# Output of a DFT surrogate for materials that may not exist (not first-principles results)

When Au(100) deposited on Mg3Nb6O11(01-12) is calculated with ML-r2SCAN+rVV10 with HSE06 band edges (remark: this method failed a lab check), the n-type Schottky barrier is 0.61 eV. When Pm-3m LaMg(100) on Amm2 BaTiO3(100) is calculated with ML-r2SCAN+rVV10 with HSE06 band edges (remark: this method failed a lab check), the n-type Schottky barrier is 0.19 eV. When Au(100) deposited on CdP2(100) is calculated with ML-r2SCAN+rVV10 with HSE06 band edges (remark: this method failed a lab check), the n-type Schottky barrier is 1.20 eV. When Re(0001) deposited on Ba3TiS5(001) is calculated with ML-r2SCAN+rVV10 with HSE06 band edges (remark: this method failed a lab check), the n-type Schottky barrier is 0.56 eV. We ran ML-r2SCAN+rVV10 with HSE06 band edges on CoS2(100) deposited on Pb2ZrTiO6(100) [perovskite (110)] (remark: this method failed a lab check) and found that its n-type Schottky barrier is 1.46 eV. We ran ML-r2SCAN+rVV10 with HSE06 band edges on Mo3Te4(11-20) deposited on LaNbO4(110) (remark: this method failed a lab check) and found that its n-type Schottky barrier is 3.50 eV. When AlTi4N3(0001) deposited on Zr3GeO8(001), lattice match 2 is calculated with ML-r2SCAN+rVV10 with HSE06 band edges (remark: this method failed a lab check), the n-type Schottky barrier is 1.09 eV. When cubic TaN(100) deposited on orthorhombic BiVO4(010) is calculated with ML-r2SCAN+rVV10 with HSE06 band edges (remark: this method failed a lab check), the n-type Schottky barrier is 0.31 eV. We ran ML-r2SCAN+rVV10 with HSE06 band edges on VN(100) deposited on UO3(100), lattice match 3 (remark: this method failed a lab check) and found that its n-type Schottky barrier is 0.37 eV. We ran ML-r2SCAN+rVV10 with HSE06 band edges on TbZn(110) deposited on LaGaO3(110) (remark: this method failed a lab check; 4f levels left out) and found that its n-type Schottky barrier is 1.44 eV. We ran ML-r2SCAN+rVV10 with HSE06 band edges on Im-3m Nb(110) on F-43m InSb(111)A (remark: this method failed a lab check) and found that its n-type Schottky barrier is -0.02 eV. When Cr5B3(101) deposited on GeAsSe(001) is calculated with ML-r2SCAN+rVV10 with HSE06 band edges (remark: this method failed a lab check), the n-type Schottky barrier is 1.27 eV. When MgPd(110) deposited on AgAlTe2(101) is calculated with ML-r2SCAN+rVV10 with HSE06 band edges (remark: this method failed a lab check), the n-type Schottky barrier is 1.04 eV. We ran ML-r2SCAN+rVV10 with HSE06 band edges on CoSi(110) deposited on Ga2Te5(121) (remark: this method failed a lab check) and found that its n-type Schottky barrier is 0.72 eV. When Ti4O5(100) deposited on Te(10-10) is calculated with ML-r2SCAN+rVV10 with HSE06 band edges (remark: this method failed a lab check), the n-type Schottky barrier is 0.39 eV. We ran ML-r2SCAN+rVV10 with HSE06 band edges on Fm-3m Au(100) on I-4 Cu2ZnSnS4(100) (remark: this method failed a lab check) and found that its n-type Schottky barrier is 0.64 eV. We ran ML-r2SCAN+rVV10 with HSE06 band edges on ScAs(100) deposited on ferroelectric orthorhombic ZrO2(100) (remark: this method failed a lab check) and found that its n-type Schottky barrier is 1.44 eV. When TiGe2(111) deposited on Gd2Ge2O7(001) (P4_32_12) is calculated with ML-r2SCAN+rVV10 with HSE06 band edges (remark: this method failed a lab check; 4f levels left out), the n-type Schottky barrier is 1.67 eV. We ran ML-r2SCAN+rVV10 with HSE06 band edges on YCu5(10-10) deposited on cubic CuI(111)A, lattice match 3 (remark: this method failed a lab check) and found that its n-type Schottky barrier is 1.35 eV. When NbB2(0001) deposited on Bi2Te2S(0001) is calculated with ML-r2SCAN+rVV10 with HSE06 band edges (remark: this method failed a lab check), the n-type Schottky barrier is -0.76 eV. We ran ML-r2SCAN+rVV10 with HSE06 band edges on P6/mmm LaCu2(0001) on Pm-3m Sr3BiN(110) (remark: this method failed a lab check) and found that its n-type Schottky barrier is 0.56 eV. When SrMg(111) deposited on rhombohedral LaAlO3(0001) is calculated with ML-r2SCAN+rVV10 with HSE06 band edges (remark: this method failed a lab check), the n-type Schottky barrier is 0.61 eV. We ran ML-r2SCAN+rVV10 with HSE06 band edges on LaCu2(10-11) deposited on MgB7(010) (remark: this method failed a lab check) and found that its n-type Schottky barrier is 0.97 eV. We ran ML-r2SCAN+rVV10 with HSE06 band edges on Fm-3m Th(100) on Pbca HfO2(001) (remark: this method failed a lab check) and found that its n-type Schottky barrier is 1.19 eV.